Estimates, from a fitted model

# ML-estimated highest phonon frequency [cm⁻¹]; ML-estimated bulk modulus [GPa]
LuBr3, 209, 17.7
RbCdTcO5, 943, 35.0
CoHO, 1845, 109
Sc2.7In0.3BO6, 1179, 174
Pnna BiSiS, 538, 28.7
Sc2MnZnO6, 680, 191
Ce2Ti2O7, 725, 161
RbPb2Cl5, 218, 18.6
Ni2AuSe4, 260, 76
SeI2O6, 855, 29.6
KSi2Ag, 578, 25.9
SrCeSi2O6F, 1042, 108
CeIr4Sb12, 221, 105
Tl5Ta2S4Br9, 383, 17.7
K3Mn2I9, 179, 13.3
Rb2Hg3S4, 336, 25.7